Surrogate-model predictions

formula & theory & remark & work of separation [J/m^2] \\
\hline
Fm-3m VN(100) on P-3m1 Hf2N2S(01-11) & ML-estimated r2SCAN+rVV10 & this method failed a lab check: work of separation & 1.23 \\
P4/mbm Nb3Si2(111) on Pm-3m TbHg(100) & ML-estimated r2SCAN+rVV10 & - & 3.08 \\